Estimates, from a fitted model

# ML-estimated thermal conductivity [W/(cm K)]; ML-estimated Young's modulus E [GPa]
HfRuSb is 0.104 152
Nb0.9425Co0.0095B2 is 0.90 541
YGaSb is 0.152 97
Fe0.8Mn0.2Te is 0.0246 43.7
In3AsS3 is 0.0166 42.5
Ag0.83Pt0.17Te2 is 0.0059 50
CuNi0.59Pb1.41S4 is 0.0079 56
AgK2Cl3 is 0.0097 26.5
Sr3AlP3 is 0.0164 73
MgPr2Si2 is 0.081 120
xenon dichloride is 0.0147 11.4
SrH2O2 is 0.081 48.4
Ga4I2S5 is 0.0152 36.5
KNbPb2Br10 is 0.00339 17.4
Ba3Li2Ga12Cl2O29 is 0.0193 101
Ba2Cs3Nb5O18Zn2 is 0.0106 112
Bi1.8In0.2Se3 is 0.0065 45.6
La4Ir2Mo is 0.0091 55
Sr0.75Pd0.25Fe2As2 is 0.0225 91
NbCu3Se1.8S2.2 is 0.0287 65
NaSc5O8 is 0.0471 186
Si2Te6Zn3 is 0.0213 41.2
Na0.6K0.4LiTe is 0.0134 33.1
CuAgBr3 is 0.0058 20.3
LiCa3Mn7Sb7 is 0.0257 62
KTaO2.92N0.08 is 0.082 284
Mg2MoP12 is 0.058 139
HfSbRh is 0.096 179
Ba2HgBr6 is 0.00418 27.7
Zn0.5Be0.5Se is 0.088 99
CaSr5 (P6/mmm) is 0.388 14.6
scandium arsenate (I4_1/amd) is 0.098 194